Estimated by a model fitted to DFT

* orthorhombic V3B4(001) deposited on tetragonal NaMgAs(101): ML-estimated r2SCAN+rVV10 (remark: this method failed a lab check: work of separation) work of separation 1.5 J/m²
* orthorhombic Nb2C(201) deposited on monoclinic Ir4Si5(001): ML-estimated r2SCAN+rVV10 work of separation 4.5 J/m²
* hexagonal YSi2(11-20) deposited on cubic Ge(111): ML-estimated r2SCAN+rVV10 (remark: this method failed a lab check: work of separation) work of separation 1.5 J/m²
* tetragonal LaCuOSe(101) deposited on orthorhombic RuGa2(111): ML-estimated r2SCAN+rVV10 work of separation 1.1 J/m²
* orthorhombic V3B4(001) deposited on cubic VN(100): ML-estimated r2SCAN+rVV10 work of separation 6 J/m²
* cubic Co2MnGe(110) deposited on cubic GaAs(110): ML-estimated r2SCAN+rVV10 (remark: this method failed a lab check: work of separation) work of separation 2.2 J/m²
* P63/mmc Os(10-10) on Cmcm Pd3Te2(110): ML-estimated r2SCAN+rVV10 work of separation 3.3 J/m²
* hexagonal NbN(10-12) deposited on monoclinic Ba2ZnO3(001): ML-estimated r2SCAN+rVV10 (remark: this method failed a lab check: work of separation) work of separation 2.4 J/m²
* Ta(110) bonded to Ga-terminated Ti2GaC(0001) (211 MAX structure): ML-estimated r2SCAN+rVV10 (remark: this method has passed no lab check, and failed one on pairs that react) work of separation 4.3 J/m²
* hexagonal YB2(11-20) deposited on hexagonal ZrTe(10-10): ML-estimated r2SCAN+rVV10 work of separation 1.2 J/m²
* hexagonal Nb4AlC3(0001) deposited on cubic GaN(111)B: ML-estimated r2SCAN+rVV10 (remark: this method failed a lab check: work of separation) work of separation 4.5 J/m²
* orthorhombic ScSi(111) deposited on hexagonal CuI(10-10): ML-estimated r2SCAN+rVV10 (remark: this method failed a lab check: work of separation) work of separation 1.1 J/m²
* tetragonal InGaAs2(001) [zincblende (100)] deposited on rhombohedral Sr2NBr(10-14): ML-estimated r2SCAN+rVV10 work of separation 1.1 J/m²
* tetragonal Sn(110) deposited on trigonal Ta2C(0001): ML-estimated r2SCAN+rVV10 work of separation 3.3 J/m²
* Li(110) on ZrO2-ended BaZrO3(001) (cubic perovskite structure): ML-estimated r2SCAN+rVV10 (remark: this method failed a lab check: a work of adhesion's change between two substrates) work of separation 1.1 J/m²
* I4/mmm Mn2Au(001) on P-3m1 Co2AlSi2(0001): ML-estimated r2SCAN+rVV10 work of separation 3.5 J/m²
* Im-3m Cs(110) on Pnma SrCaSi(100): ML-estimated r2SCAN+rVV10 (remark: this method failed a lab check: work of separation) work of separation 0.3 J/m²
* tetragonal NbGa3(101) deposited on hexagonal Co(10-10): ML-estimated r2SCAN+rVV10 work of separation 3.3 J/m²
* P63/mmc Cr2AlC(0001) on Fm-3m Cu(100): ML-estimated r2SCAN+rVV10 work of separation 4.3 J/m²
* Ga(010) bonded to Mo2B(101) (CuAl2 structure): ML-estimated r2SCAN+rVV10 (remark: this method has passed no lab check, and failed one on pairs that react) work of separation 3.6 J/m²
* cubic NiO(100) deposited on orthorhombic CaZrO3(010): ML-estimated r2SCAN+rVV10 work of separation 1.9 J/m²
* trigonal Li2ZrF6(10-10) deposited on orthorhombic Ca2Si(100): ML-estimated r2SCAN+rVV10 work of separation 0.6 J/m²
* Ce(111) on LiTaO3(10−10) (lithium niobate structure): ML-estimated r2SCAN+rVV10 (remark: this method failed a lab check: a work of adhesion's change between two substrates) work of separation 1.9 J/m²
* orthorhombic CaAg(001) deposited on cubic VN(100): ML-estimated r2SCAN+rVV10 work of separation 1.4 J/m²
* monoclinic InNbO4(110) deposited on tetragonal Ba3SiO5(112): ML-estimated r2SCAN+rVV10 work of separation 1.2 J/m²
* orthorhombic TlF3(010) deposited on rhombohedral KLuS2(10-11): ML-estimated r2SCAN+rVV10 work of separation 0.9 J/m²
* cubic SmRh(110) deposited on cubic BaNbO3(110): ML-estimated r2SCAN+rVV10 work of separation 2 J/m²
* Fm-3m Pt(110) on Pnma ZrGe(001): ML-estimated r2SCAN+rVV10 work of separation 4.2 J/m²
* Pt3Sn(111) bonded to ReB2(10−10) (rhenium diboride structure): ML-estimated r2SCAN+rVV10 (remark: this method has passed no lab check, and failed one on pairs that react) work of separation 4 J/m²
* cubic Pd(111) deposited on tetragonal Ag2ZnSnS4(001): ML-estimated r2SCAN+rVV10 (remark: this method failed a lab check: work of separation) work of separation 1.4 J/m²
* SiO2(110) [I-42d] deposited on tetragonal PtS(101): ML-estimated r2SCAN+rVV10 work of separation 1.5 J/m²
* rhombohedral As(0001) deposited on cubic ThO2(111): ML-estimated r2SCAN+rVV10 (remark: this method failed a lab check: work of separation) work of separation 0.7 J/m²